Neural-network predictions (not simulated directly):

formula  space group  method  lowest plasmon excitation energy [eV]
strontium barium calcium carbide SrBa2CaC  P4/mmm, No. 123  ML-r2SCAN meta-GGA  6.5
La7InMo7Pt15Rh  I4/mmm, No. 139  ML-r2SCAN meta-GGA  12.2
MgZr6In6Pd4Au  I4/mmm  ML-r2SCAN meta-GGA  13.2
Tm3Pd2Ga9  Immm  ML-r2SCAN meta-GGA  14.6
gadolinium scandium arsenide GdSc3As4  Cmmm, No. 65  ML-r2SCAN meta-GGA  16.3
Y2Ag3Zn4  Fmmm  ML-r2SCAN meta-GGA  11.5
titanium gold nitride Ti2AuN  Cmcm, No. 63  ML-r2SCAN meta-GGA  12.8
Ra2LaZr4InTe11  P-3m1, No. 164  ML-r²SCAN+rVV10  13.5
AuTa14Nb  Cmmm  ML-r2SCAN meta-GGA  22.9
palladium tin arsenide Pd6Sn2As  P-62m, No. 189  ML-r2SCAN meta-GGA  14.6
intermetallic Sr9La3V8Fe4  P-6m2, No. 187  ML-r2SCAN meta-GGA  8.6
intermetallic Sc2PdCu  P4/mmm, No. 123  ML-r2SCAN meta-GGA  12.1
Sr3Ca3Al9Ga2Au3  R3m, No. 160  ML-r²SCAN+rVV10  12.5
intermetallic Sc4TiIn3  I4/mmm, No. 139  ML-r2SCAN meta-GGA  13.2
intermetallic BaGa2Bi2  I4/mmm, No. 139  ML-r2SCAN meta-GGA  11.3
intermetallic FeNi3Pd2  C2/m, No. 12  ML-r2SCAN meta-GGA  9.7